Estimated by a model fitted to DFT

{"compound": "beta-Ga2O3", "space_group": "C2/m", "system": "In incorporated on the Ga sublattice next to Sr incorporated on the Ga sublattice (In_Ga–Sr_Ga)", "method": "ML-HSE06 hybrid DFT", "remark": "shallow levels aren't counted", "transition level above valence band (+1/0) [eV]": 0.6}
{"compound": "monoclinic HfO2", "space_group": "P21/c", "system": "vacant O site next to a Co interstitial defect (Va_O–Co_i)", "method": "surrogate HSE06 hybrid DFT", "binding energy (positive if they attract) (Fermi level at the conduction band's bottom) [eV]": 1.25}
{"compound": "4H-SiC", "system": "Sc incorporated on the Si sublattice next to Se incorporated on the Si sublattice (Sc_Si–Se_Si)", "method": "ML-predicted HSE06 hybrid DFT", "binding energy (positive if they attract) (Sc_Si(-1) + Se_Si(+2) → Sc_Si–Se_Si(+1)) [eV]": 1.05}